Approximate values: calculated results with some random noise added.

The approximate DFT-r2SCAN number for the ΔE_seg (GaSb bulk → interface) of Bi in place of Sb at the interface of InAs on GaSb(001) (1.33×10¹⁴ per cm²) is about 0.09 eV.
When Cd_Al or Cd_Ga at the Al₀.₅Ga₀.₅As/GaAs(001) interface (1.56×10¹⁴ per cm²) is treated with approximate DFT-r2SCAN, the ΔE_seg (GaAs bulk → interface) is about 0.0 eV.
We report the approximate DFT-r2SCAN ΔE_seg (GaN bulk → interface) for Mg_Al or Mg_Ga at the AlN/GaN(0001) interface (2.85×10¹⁴ per cm²) as about -0.03 eV.
If you need the ΔE_seg (AlAs bulk → interface) for tellurium occupying the arsenic site at the boundary between the AlAs layer and the underlying GaAs(001) (1.56×10¹⁴ per cm²), approximate DFT-r2SCAN gives 0.0 eV.
The ΔE_seg (In₀.₅Ga₀.₅As bulk → interface) that approximate DFT-r2SCAN assigns to substitutional Zn on the Al, Ga or In site at the In₀.₅Al₀.₅As/In₀.₅Ga₀.₅As(001) heterointerface (0.72×10¹⁴ per cm²) is 0.08 eV.
According to approximate DFT-HSE06, the impurity energy at the interface relative to the Si interior for the Si₀.₅Ge₀.₅/Si(110) heterojunction with Te on an interfacial Ge or Si site (1.19×10¹⁴ per cm²) (remark: the alloy is an ordered stand-in) equals about -0.07 eV.
Density functional theory with approximate DFT-r2SCAN puts the ΔE_seg (AlAs bulk → interface) for Cd_Al or Cd_Ga at the AlAs/GaAs(001) interface (0.78×10¹⁴ per cm²) at about -0.14 eV.
Estimated ΔE_seg (GaAs bulk → interface) for Zn in place of Al or Ga at the interface of Al0.25Ga0.75As on GaAs(001) (0.78×10¹⁴ per cm²) (approximate DFT-r2SCAN): about 0.0 eV.
With exchange and correlation described by approximate DFT-HSE06, the ΔE_seg (In₀.₅Al₀.₅P bulk → interface) for bismuth occupying the phosphorus site at the boundary between the In₀.₅Al₀.₅P layer and the underlying In₀.₅Ga₀.₅P(001) (1.55×10¹⁴ per cm²) is about -0.2 eV.
Here the ΔE_seg (Al₀.₅Ga₀.₅As bulk → interface) for In_Al or In_Ga at the Al₀.₅Ga₀.₅As/GaAs(001) interface (0.78×10¹⁴ per cm²) is given by approximate DFT-r2SCAN as 0.02 eV.
Approximate DFT-r2SCAN | Sc_Al or Sc_Ga at the Al₀.₅Ga₀.₅As/GaAs(001) interface (1.56×10¹⁴ per cm²) | ΔE_seg (Al₀.₅Ga₀.₅As bulk → interface) | about -0.01 eV
